Estimated by a model fitted to DFT

monoclinic zirconia (P21/c, #14), aluminum dopant on a zirconium site adjacent to a tellurium dopant on an oxygen site by ML-hybrid DFT (HSE06) (remark: shallow levels aren't counted) -> charge-state transition level (7+/5+) referenced to the VBM 0.28 eV
β-silicon carbide, tantalum dopant on a carbon site adjacent to a carbon vacancy by ML-estimated hybrid DFT (HSE06) (remark: shallow levels aren't counted) -> charge-state transition level (2+/+) referenced to the VBM 1.04 eV
ordered Hf0.5Zr0.5O2 (Pc, #7), tungsten dopant on a hafnium site adjacent to a hafnium vacancy, compositionally ordered alloy by ML-hybrid DFT (HSE06) (remark: shallow levels aren't counted) -> charge-state transition level (+/2-) referenced to the VBM 1.53 eV
aluminum nitride (AlN), carbon dopant on a nitrogen site adjacent to nickel in an interstitial position by ML-hybrid DFT (HSE06) (remark: shallow levels aren't counted) -> charge-state transition level (+/0) referenced to the VBM 2.08 eV
rutile germanium dioxide (P42/mnm, #136), calcium dopant on a germanium site adjacent to a gallium dopant on a germanium site by surrogate hybrid DFT (HSE06) (remark: shallow levels aren't counted) -> charge-state transition level (+/0) referenced to the VBM 0.39 eV
β-silicon nitride, hafnium dopant on a silicon site adjacent to manganese in an interstitial position by ML-estimated hybrid DFT (HSE06) (remark: shallow levels aren't counted) -> charge-state transition level (0/-) referenced to the VBM 4.3 eV
HfSiO4 (I41/amd), Ta on Hf's site next to Zr on Si's site by ML-hybrid DFT (HSE06) (remark: shallow levels aren't counted) -> charge-state transition level (3-/4-) referenced to the VBM 6.95 eV
monoclinic hafnium oxide, arsenic dopant on a hafnium site adjacent to a barium dopant on a hafnium site by ML-predicted hybrid DFT (HSE06) (remark: shallow levels aren't counted) -> charge-state transition level (-/3-) referenced to the VBM 3.81 eV
CuAu-I ordered In0.5Ga0.5As (P-4m2, #115), barium dopant on an indium site adjacent to an indium vacancy, compositionally ordered alloy by ML-estimated hybrid DFT (HSE06) (remark: shallow levels aren't counted) -> charge-state transition level (0/-) referenced to the VBM 0.44 eV
gallium arsenide (GaAs), sulfur dopant on an arsenic site adjacent to carbon in an interstitial position by estimated hybrid DFT (HSE06) (remark: shallow levels aren't counted) -> charge-state transition level (0/-) referenced to the VBM 1.17 eV
fluorite calcium fluoride, boron dopant on a calcium site adjacent to hydrogen in an interstitial position by surrogate hybrid DFT (HSE06) (remark: shallow levels aren't counted) -> charge-state transition level (3+/2+) referenced to the VBM 0.12 eV
2H-MoS2 (P63/mmc), F on S's site next to interstitial Co by ML-hybrid DFT (HSE06) (remark: shallow levels aren't counted) -> charge-state transition level (2+/+) referenced to the VBM 0.1 eV
zinc-blende SiGe (F-43m), Sb on Si's site next to interstitial F, an ordered alloy by estimated hybrid DFT (HSE06) (remark: shallow levels aren't counted) -> charge-state transition level (2+/0) referenced to the VBM 0.01 eV
hexagonal lanthanum oxide, carbon dopant on a lanthanum site adjacent to an indium dopant on a lanthanum site by ML-estimated hybrid DFT (HSE06) (remark: shallow levels aren't counted) -> charge-state transition level (+/3-) referenced to the VBM 4.04 eV
α-quartz silica, arsenic dopant on an oxygen site adjacent to a fluorine dopant on an oxygen site by surrogate hybrid DFT (HSE06) (remark: shallow levels aren't counted) -> charge-state transition level (2+/+) referenced to the VBM 1.48 eV
zinc-blende boron nitride, hafnium dopant on a boron site adjacent to a magnesium dopant on a boron site by ML-estimated hybrid DFT (HSE06) (remark: shallow levels aren't counted) -> charge-state transition level (-/2-) referenced to the VBM 5.68 eV
sinoite (disilicon dinitride oxide), sodium dopant on a silicon site adjacent to a scandium dopant on a silicon site by estimated hybrid DFT (HSE06) (remark: shallow levels aren't counted) -> charge-state transition level (-/2-) referenced to the VBM 1.95 eV
cubic zinc sulfide, scandium dopant on a zinc site adjacent to a zinc antisite on the sulfur site by estimated hybrid DFT (HSE06) (remark: shallow levels aren't counted) -> charge-state transition level (3+/2+) referenced to the VBM 1.27 eV
silicon (Si), fluorine in an interstitial position adjacent to manganese in an interstitial position by surrogate hybrid DFT (HSE06) (remark: shallow levels aren't counted) -> charge-state transition level (2+/+) referenced to the VBM 0.09 eV
β-gallium oxide, strontium dopant on a gallium site adjacent to fluorine in an interstitial position by surrogate hybrid DFT (HSE06) (remark: shallow levels aren't counted) -> charge-state transition level (-/2-) referenced to the VBM 1.76 eV
carbon (C) (Fd-3m, #227), beryllium in an interstitial position adjacent to hydrogen in an interstitial position by estimated hybrid DFT (HSE06) (remark: shallow levels aren't counted) -> charge-state transition level (+/0) referenced to the VBM 2.42 eV
rutile tin dioxide, magnesium dopant on a tin site adjacent to a zinc dopant on a tin site by ML-predicted hybrid DFT (HSE06) (remark: shallow levels aren't counted) -> charge-state transition level (2-/3-) referenced to the VBM 2.18 eV
germanium (Ge), substitutional tellurium impurity adjacent to manganese in an interstitial position by surrogate hybrid DFT (HSE06) (remark: shallow levels aren't counted) -> charge-state transition level (2+/+) referenced to the VBM 0.43 eV
IGZO (InGaZnO4) (P2/m, #10), zirconium dopant on a zinc site adjacent to hydrogen in an interstitial position, compositionally ordered alloy by ML-predicted hybrid DFT (HSE06) (remark: shallow levels aren't counted) -> charge-state transition level (3+/+) referenced to the VBM 2.91 eV